These calculated values have been blurred a little, so none is exact

Crystal; Symmetry; System; Theory; Remark; Result
monoclinic HfO2; P21/c; first-neighbour pair formed by the Ba_Hf substitutional defect and substitutional Sc on the Hf site; approximate HSE06; -; binding energy (positive if they attract) (Ba_Hf(-2) + Sc_Hf(-1) → Ba_Hf–Sc_Hf(-3)) -0.11 eV
germanium; -; nearest-neighbor pair of silicon at a germanium site and sulfur in place of one germanium atom; approximate HSE06; -; pair binding energy at total charge 0 -0.24 eV
diamond; -; Si_C with a neighbouring V_C with charge -2; approximate r2SCAN; -; hopping barrier for long-range diffusion (in all three dimensions) 7.88 eV
InGaAs2; P-4m2; migration of interstitial chlorine, ordered zinc-blende, charge -1; approximate HSE06; The lowest form's or the saddle's largest moves, in the smaller cell and then in HSE06, add up to over 0.8 Å, so HSE06's value is less sure; migration barrier (within the (0 0 1) plane) 0.59 eV
Hf0.5Zr0.5O2 in hafnia's polar orthorhombic form, with Hf and Zr in alternate (001) planes; -; Ta at a site normally held by Hf next to the N_O substitutional defect; approximate HSE06; "the host may rearrange around N_O–Ta_Hf(+6); N_O–Ta_Hf(+6) may not be converged"; transition level above valence band (+6/+4) 1.34 eV
monoclinic ZrO2; -; Al atom occupying a Zr site paired with interstitial F; approximate HSE06; "Al_Zr–F_i(0) can rearrange into a lower defect; Al_Zr–F_i can rearrange into a lower defect; the host may rearrange around Al_Zr(+1); F_i(+1) can rearrange into a lower defect; F_i can rearrange into a lower defect"; complex binding energy with E_F at the host's own trapped hole's level 1.39 eV
antiferrodistortive SrTiO3; -; nearest-neighbor pair of Na substituting for Sr and Mg at a Ti site; approximate HSE06; "sensitive to the host's soft mode; the perfect host can distort, which the reference lacks"; Fermi-level-dependent binding energy at mid-gap 0.08 eV
β-Ga2O3; -; Li on Ga's site next to Zn on Ga's site; approximate HSE06; the host may rearrange around Li_Ga–Zn_Ga(+1); +1/0 level, VBM-referenced 1.46 eV
silicon; -; Bi atom occupying a Si site next to an extra, interstitial C atom; approximate HSE06; the host may rearrange around Bi_Si–C_i(-1); binding energy of the -1 complex 0.98 eV
wurtzite GaN; -; C atom occupying a Ga site paired with a N atom at an interstitial site; approximate HSE06; -; location of ε(+1/0) above the valence band edge 1.42 eV
α-quartz SiO2; P3221; complex of B at a Si site and a Na atom at an interstitial site; approximate HSE06; -; E_B (neutral) 6.51 eV
4H-SiC; -; N substituting for C immediately neighbouring the H interstitial; approximate HSE06; -; defect-pair binding energy for N_C(+1) + H_i(+1) → N_C–H_i(+2) -0.37 eV
α-Al2O3; -; La on Al's site next to a vacancy of O; approximate HSE06; -; fixed-charge binding energy for La_Al(0) + v_O(+1) → La_Al–v_O(+1) 1.82 eV
wurtzite ZnO; -; nitrogen in place of one oxygen atom; approximate HSE06; -; 0/-1 charge-state transition energy above the VBM 1.09 eV
2H-MoS2; P63/mmc; vacant Mo site beside Nb at a Mo site; approximate HSE06; -; binding energy associated with Nb_Mo(-1) + v_Mo(0) + h⁺ → Nb_Mo–v_Mo(0) 0.07 eV
ZrN; Fm-3m; substitutional Si on the Zr sublattice diffusing with a Zr vacancy, rock-salt; approximate r2SCAN; The lowest form has the vacancy as far from the guest as the definition allows, so they may repel, and be kept together only by the definition; energy barrier for diffusion (excluding formation) (in all three dimensions) 3.24 eV
orthorhombic NiSi; -; P_Si + V_Si complex; approximate r2SCAN; -; migration barrier (at least along [0 1 0]) 1.25 eV
zinc-blende SiGe; -; first-neighbour pair formed by the As_Si substitutional defect and a single Si vacancy, an ordered alloy; approximate HSE06; As_Si–v_Si(+1) can rearrange into a lower defect; energy released by the reaction As_Si(+1) + v_Si(0) → As_Si–v_Si(+1) 0.04 eV
In2O3; Ia-3; N(O) diffusing via V(O) carrying total charge +1, bixbyite; approximate r2SCAN; -; energy barrier for diffusion (excluding formation) (in all three dimensions) 2.08 eV
GaAs; -; interstitial Mg atom with charge +2, zinc-blende; approximate r2SCAN; -; diffusion barrier (in all three dimensions) 0.81 eV
AlAs; F-43m; mobile interstitial Sn carrying total charge 0, zinc-blende; approximate r2SCAN; -; diffusion barrier (in all three dimensions) 0.96 eV
CaF2; Fm-3m; nearest-neighbor pair of a F atom at an interstitial site and substitutional O on the F sublattice; approximate HSE06; O_F–F_i(+1) has rearranged away from the named sites; transition level below conduction band (+1/0) 7.68 eV
β-Si3N4; P63/m; Hf_Si-V_N complex; approximate HSE06; -; +1/0 ionization level above the VBM 2.23 eV
TiO2; -; B interstitial, q = +3, anatase; approximate r2SCAN; -; activation energy for migration (in all three dimensions) 1.39 eV